Machine-learning estimates, not calculations

| crystal | method | work of separation [J/m²] |
|---|---|---|
| Dy(10-10) (P63/mmc) covered by MoSi2(101) (I4/mmm) | ML-estimated r2SCAN+rVV10 | 3.6 |